These calculated values have been blurred a little, so none is exact

Crystal & Case & Functional & Remark & Position of the -2/-4 level above the VBM [eV] \\
\hline
polar orthorhombic HfO2 & substitutional Si on the Hf site adjacent to the V_Hf defect & approximate HSE06 & the host may rearrange around Si_Hf–v_Hf(-2); Si_Hf–v_Hf(-4) may not be converged & 1.77 \\